Calculated results with some random noise added

In on Sn's site next to interstitial H in rutile SnO2 [P42/mnm] was studied in approximate HSE06, where its binding energy E_b for Fermi energy at the valence band edge (energy released on pairing) equals 0.05 eV. The complex formed by a Ga-on-In substitution and a N-on-O substitution in bixbyite In2O3 [Ia-3] was studied in approximate HSE06 (remark: the host may rearrange around Ga_In–N_O(+4)), where its binding energy E_b for (Ga_In–N_O)^•••• from Ga_In^× + N_O^•••• (energy released on pairing) equals 0.56 eV.